Estimates, from a fitted model

For each compound: ML-estimated band gap [eV]; ML-estimated compression modulus [GPa]; ML-estimated hardness H [GPa]; ML-estimated formation enthalpy per atom [eV per atom]
MgNd₂CdS₅ = 2.44 69 3.40 -1.8
Si₀.₉₉Ge₀.₀₁ = 1.11 95 9.9 -0.07
Cu1.92O0.96N0.03Cs0.09 (Pn-3m) = 2.36 94 2.23 -0.59
KSc₀.₉₄La₀.₀₆SnSe₄ = 1.55 23.6 1.63 -1.2
Ge₀.₁₅Si₀.₈₅O₂ = 7.46 45.5 10.3 -3.0
Cu₂PS₃ = 2.33 67 3.45 -0.33
CaSe0.98Te0.02 = 4.08 52 1.98 -2.3
Zn₁.₁Al₀.₇₂Ga₁.₀₈Si₀.₁O₄ = 5.07 177 10.7 -2.5
Sm₀.₄Gd₀.₆BSb₂O₈ = 3.66 128 7.3 -2.4
HfGeS₄ = 2.30 43.8 3.42 -1.1
YAgGeS₄ = 2.61 49.6 3.15 -1.1
Ca₀.₉₉Mg₀.₀₁AlH₅ = 3.95 44.6 4.08 -0.31
Mg₈Ga₅IN₁₀ (No. 74) = 3.16 123 10.1 -0.9
AsOCl = 4.19 13.8 1.00 -1.1
NaHfCuS₃ = 1.69 49.8 2.29 -1.4
Na0.5GePb1.75O3.2S0.8 = 2.83 38.9 2.45 -1.4